Estimated by a model fitted to DFT

orthorhombic YGe(010)/orthorhombic ZrGe2(010) junction by ML-predicted r²SCAN+rVV10 → ideal work of separation 2.56 J/m2
orthorhombic Pd3B(001)/cubic LaAlO3(110) junction by ML-predicted r²SCAN+rVV10 (remark: this method failed a lab check: work of separation) → ideal work of separation 1.72 J/m2
orthorhombic YGe(001)/tetragonal Ba2SnO4(001) junction by ML-predicted r²SCAN+rVV10 (remark: this method failed a lab check: work of separation) → ideal work of separation 0.91 J/m2
trigonal Ta2C(0001)/cubic GaAs(100) junction by ML-predicted r²SCAN+rVV10 (remark: this method failed a lab check: work of separation) → ideal work of separation 3.12 J/m2
Pm-3m NbO(110) on Pa-3 PdAs2(110) by ML-predicted r²SCAN+rVV10 → ideal work of separation 2.86 J/m2
hexagonal NdGa2(10-12)/orthorhombic HfSi2(010) junction by ML-predicted r²SCAN+rVV10 → ideal work of separation 2.66 J/m2
cubic InP(110)/rhombohedral Al4C3(0001) junction by ML-predicted r²SCAN+rVV10 → ideal work of separation 0.52 J/m2
cubic V3Ge(111)/cubic RhSi(111) junction by ML-predicted r²SCAN+rVV10 → ideal work of separation 5.22 J/m2
P213 PdGa(110) on Fm-3m SrPo(100) by ML-predicted r²SCAN+rVV10 (remark: this method failed a lab check: work of separation) → ideal work of separation 1.13 J/m2
I4/mcm V5Si3(100) on I4/mmm Na2HgO2(001) by ML-predicted r²SCAN+rVV10 (remark: this method failed a lab check: work of separation) → ideal work of separation 3.73 J/m2
cubic InTe(100)/hexagonal Co(0001) junction by ML-predicted r²SCAN+rVV10 → ideal work of separation 1.69 J/m2
hexagonal Ta2GaC(0001)/cubic SrTiO3(100) junction by ML-predicted r²SCAN+rVV10 (remark: this method failed a lab check: work of separation) → ideal work of separation 3.03 J/m2
cubic Pt(111)/cubic Na2S(111) junction by ML-predicted r²SCAN+rVV10 (remark: this method failed a lab check: work of separation) → ideal work of separation 0.75 J/m2
orthorhombic Ta3S2(010)/orthorhombic CaNb2O4(010) junction by ML-predicted r²SCAN+rVV10 (remark: this method failed a lab check: work of separation) → ideal work of separation 1.05 J/m2
orthorhombic IrSi(010)/trigonal Ag2F(01-11) junction by ML-predicted r²SCAN+rVV10 → ideal work of separation 2.04 J/m2
interface between Zn(0001) and LaInO3(010) (orthorhombic perovskite type) by ML-predicted r²SCAN+rVV10 (remark: this method failed a lab check: a work of adhesion's change between two substrates) → ideal work of separation 1.75 J/m2
hexagonal Ti(10-11)/hexagonal TiB2(0001) junction by ML-predicted r²SCAN+rVV10 → ideal work of separation 8.2 J/m2
rhombohedral Ni3C(10-14)/tetragonal TaRu(101) junction by ML-predicted r²SCAN+rVV10 → ideal work of separation 4.48 J/m2
orthorhombic Sb2Se3(100)/rhombohedral NaHoS2(10-14) junction by ML-predicted r²SCAN+rVV10 → ideal work of separation 0.28 J/m2
cubic Ag(100)/orthorhombic SnS(100) junction by ML-predicted r²SCAN+rVV10 (remark: this method failed a lab check: work of separation) → ideal work of separation 0.88 J/m2
hexagonal Hf2S(10-12)/tetragonal CuAu(001) junction by ML-predicted r²SCAN+rVV10 → ideal work of separation 3.74 J/m2
cubic Ge(110)/orthorhombic Na2S5(110) junction by ML-predicted r²SCAN+rVV10 → ideal work of separation 0.72 J/m2
orthorhombic Na2PtO2(011)/monoclinic Cu2SiS3(010) junction by ML-predicted r²SCAN+rVV10 → ideal work of separation 0.6 J/m2
I-42d MgSiAs2(001) on P4/nmm PrOCl(001) by ML-predicted r²SCAN+rVV10 → ideal work of separation 0.45 J/m2
cubic ZnSe2(100)/cubic MgSe2(110) junction by ML-predicted r²SCAN+rVV10 → ideal work of separation 0.44 J/m2
Fm-3m PtSn2(111) on R3m InSe(0001) by ML-predicted r²SCAN+rVV10 (remark: this method failed a lab check: work of separation) → ideal work of separation 0.3 J/m2
cubic RuAl(100)/trigonal Ti6O(0001) junction by ML-predicted r²SCAN+rVV10 → ideal work of separation 6.45 J/m2
Re(0001) on Sr-ended SrSnO3(010) (orthorhombic perovskite structure) by ML-predicted r²SCAN+rVV10 (remark: this method failed a lab check: a work of adhesion's change between two substrates) → ideal work of separation 1.05 J/m2
cubic Ta3Al2C(110)/cubic Ac(111) junction by ML-predicted r²SCAN+rVV10 → ideal work of separation 2.48 J/m2
cubic PtAl(111)/rhombohedral CdCl2(0001) junction by ML-predicted r²SCAN+rVV10 (remark: this method failed a lab check: work of separation) → ideal work of separation 0.41 J/m2
orthorhombic Sr2PdO3(001)/orthorhombic RuAl2(001) junction by ML-predicted r²SCAN+rVV10 → ideal work of separation 0.95 J/m2
cubic NiSi2(110)/tetragonal Cr5B3(101) junction by ML-predicted r²SCAN+rVV10 → ideal work of separation 3.86 J/m2